Surrogate-model predictions

With estimated r2SCAN+rVV10, we obtain for PtIn2(111) on top of Ru7B3(10-10) a work of separation (WoS) of 2.87 J/m2.
With estimated r2SCAN+rVV10, we obtain for ZrRu(100) on top of ThSe(100) a work of separation (WoS) of 2.99 J/m2.
With estimated r2SCAN+rVV10, we obtain for Fm-3m ScS(100) on F-43m GaP(110) (remark: this method failed a lab check: work of separation) a work of separation (WoS) of 1.01 J/m2.
With estimated r2SCAN+rVV10, we obtain for P63/mmc Ho(10-10) on P3121 B2O3(01-11) (remark: this method failed a lab check: work of separation) a work of separation (WoS) of 1.33 J/m2.
Calculations on DyH2(111) on top of ScB2(10-11) with estimated r2SCAN+rVV10 yield a work of separation (WoS) of 1.96 J/m2.
Calculations on FePt(100) on top of PtSe2(0001) with estimated r2SCAN+rVV10 yield a work of separation (WoS) of 1.84 J/m2.
With estimated r2SCAN+rVV10, we obtain for Ni3Sn4(100) on top of Zn2V2O7(110) (remark: this method failed a lab check: work of separation) a work of separation (WoS) of 1.24 J/m2.
Calculations on Fe3Al(100) on top of Ge2As2Te5(0001) with estimated r2SCAN+rVV10 (remark: this method failed a lab check: work of separation) yield a work of separation (WoS) of 1.74 J/m2.
Calculations on the Nb-terminated aluminium diboride-type NbB2(0001)/Ag(001) interface with estimated r2SCAN+rVV10 (remark: this method has passed no lab check, and failed one on pairs that react) yield an interfacial cleavage energy of 3.22 J/m2.
Calculations on CoSi2(110) on top of TaB(001) with estimated r2SCAN+rVV10 yield a work of separation (WoS) of 4.05 J/m2.
With estimated r2SCAN+rVV10, we obtain for Aem2 Ta3S2(010) on R-3c LaAlO3(11-20) (remark: this method failed a lab check: work of separation) a work of separation (WoS) of 1.26 J/m2.
With estimated r2SCAN+rVV10, we obtain for Y4C5(110) on top of RbLuO2(10-14) (remark: this method failed a lab check: work of separation) a work of separation (WoS) of 0.84 J/m2.
Calculations on Pm-3m MgAu(100) on Fm-3m Au(110) with estimated r2SCAN+rVV10 yield a work of separation (WoS) of 2.78 J/m2.
With estimated r2SCAN+rVV10, we obtain for YPo(100) on top of ScPt(110) a work of separation (WoS) of 1.33 J/m2.
With estimated r2SCAN+rVV10, we obtain for Pm-3m TbHg(111) on Fm-3m ScSe(100) a work of separation (WoS) of 1.31 J/m2.
With estimated r2SCAN+rVV10, we obtain for Fd-3m YNi2(100) on P6/mmm ZrB2(11-20) a work of separation (WoS) of 3.86 J/m2.
Calculations on Pm-3m TiRu(110) on P-43m Cu3VS4(110) with estimated r2SCAN+rVV10 (remark: this method failed a lab check: work of separation) yield a work of separation (WoS) of 2.21 J/m2.
Calculations on CaSe(100) on top of BaZnF4(010) with estimated r2SCAN+rVV10 yield a work of separation (WoS) of 0.75 J/m2.
Calculations on LaRh(010) on top of La2O2Te(102) with estimated r2SCAN+rVV10 (remark: this method failed a lab check: work of separation) yield a work of separation (WoS) of 0.88 J/m2.
Calculations on fcc Co(110) on top of CuGaTe2(110) with estimated r2SCAN+rVV10 (remark: this method failed a lab check: work of separation) yield a work of separation (WoS) of 2.23 J/m2.
With estimated r2SCAN+rVV10, we obtain for NbGa3(101) on top of PdGa(100) a work of separation (WoS) of 2.64 J/m2.
Calculations on CaCN2(01-12) on top of BiOF(001) with estimated r2SCAN+rVV10 yield a work of separation (WoS) of 0.78 J/m2.
Calculations on P-62m Pd2Ge(11-21) on F-43m AlSb(110) with estimated r2SCAN+rVV10 (remark: this method failed a lab check: work of separation) yield a work of separation (WoS) of 1.4 J/m2.
Calculations on Pmmn Cu3Al(021) on P63/mmc ZrNi3(10-10) with estimated r2SCAN+rVV10 yield a work of separation (WoS) of 4.18 J/m2.
With estimated r2SCAN+rVV10, we obtain for Ru2B3(10-12) on top of TiS2(0001) (remark: this method failed a lab check: work of separation) a work of separation (WoS) of 1.39 J/m2.
With estimated r2SCAN+rVV10, we obtain for Fm-3m ScB12(110) on Pn-3m Cu2O(110) (remark: this method failed a lab check: work of separation) a work of separation (WoS) of 2.57 J/m2.
With estimated r2SCAN+rVV10, we obtain for Pm-3m NbIr3(111) on P63/mmc MoTe2(0001) (remark: this method failed a lab check: work of separation) a work of separation (WoS) of 1.46 J/m2.
Calculations on YIr2(100) on top of Nb4AlC3(0001) with estimated r2SCAN+rVV10 yield a work of separation (WoS) of 4.52 J/m2.
Calculations on AcH2(111) on top of Nb5Te4(100) with estimated r2SCAN+rVV10 yield a work of separation (WoS) of 0.62 J/m2.
With estimated r2SCAN+rVV10, we obtain for FePt(001) on top of ThN(111) a work of separation (WoS) of 4.36 J/m2.
Calculations on CoSi(111) on top of hexagonal Co(0001) with estimated r2SCAN+rVV10 yield a work of separation (WoS) of 3.74 J/m2.
Calculations on NiTe2(0001) on top of YPtSb(100) with estimated r2SCAN+rVV10 (remark: this method failed a lab check: work of separation) yield a work of separation (WoS) of 1.09 J/m2.